Machine-learning estimates, not calculations

* 4H-SiC (P63mc), B on C's site next to Mg on Si's site: ML-estimated hybrid DFT (HSE06) E_bind (Fermi energy at mid-gap, positive if bound) -0.16 eV